Neural-network predictions for known or invented materials.

| Formula | Space group | Theory | Heat of formation [eV per atom] |
|---|---|---|---|
| LiSrB₃S₆ | Cc, no. 9 | ML-r²SCAN | -1.05 |